Machine-learning estimates, not calculations

According to surrogate HSE06, a pair made of a K interstitial defect and a Be-for-Si substitution (Kᵢ–Be_Si) in beta-Si₃N₄ (remark: shallow levels aren't counted) has a (+1/0) defect level above the top of the valence band of 0.21 eV.

At the ML-HSE06 level, a pair made of a Hf-for-B substitution and a C-for-N substitution (Hf_B–C_N) in B1 N1 (F-43m) (remark: shallow levels aren't counted) shows a (+1/0) defect level above the top of the valence band of 0.47 eV.

According to surrogate HSE06, a pair made of a H interstitial defect and a H interstitial defect (Hᵢ–Hᵢ) in tetragonal SrTiO₃ (I4/mcm) has an E_bind (neutral defects, energy released on pairing) of -0.05 eV.

At the surrogate r2SCAN level, Au migration by the vacancy mechanism in TiN (Fm-3m) (rock-salt, on N's site, paired with a vacancy of N) shows a migration barrier of 3.54 eV.

According to ML-predicted HSE06, a pair made of a N-for-O substitution and a Br-for-O substitution (N_O–Br_O) in alpha-SnO (P4/nmm) has an E_bind ((Br_O–N_O)× from Br_O• + N_O′, energy released on pairing) of 0.36 eV.

According to ML-predicted HSE06, Ta diffusing interstitially in Ga1 In1 O4 Zn1 (P2/m) (ordered crystalline, 2+ charge state) has a migration barrier of 1.13 eV.

According to estimated HSE06, Se diffusing interstitially in Li1 O3 Ta1 (R3c) (rhombohedral, 2+ charge state) has a migration barrier of 1.35 eV.

At the ML-predicted r2SCAN level, Zn diffusing interstitially in C (Fd-3m) (diamond-cubic, 2+ charge state) shows a migration barrier of 1.51 eV.

At the ML-predicted HSE06 level, a pair made of a Be interstitial defect and an O-for-N substitution (Beᵢ–O_N) in wurtzite GaN shows an E_bind ((O_N–Beᵢ)••• from O_N• + Beᵢ••, energy released on pairing) of -1.23 eV.

At the ML-HSE06 level, a pair made of a K interstitial defect and an As-for-Hf substitution (Kᵢ–As_Hf) in Hf1 O4 Zr1 (Pc) (an ordered alloy) shows an E_bind (neutral defects, energy released on pairing) of 2.94 eV.

At the ML-predicted HSE06 level, a pair made of an O-on-Si antisite and a Na-for-Si substitution (O_Si–Na_Si) in low quartz (SiO₂) (remark: shallow levels aren't counted) shows a (0/-1) defect level above the top of the valence band of 2.32 eV.

According to ML-estimated HSE06, Pd diffusing interstitially in Te1 Zn1 (F-43m) (zinc-blende, 2+ charge state) has a migration barrier of 0.68 eV.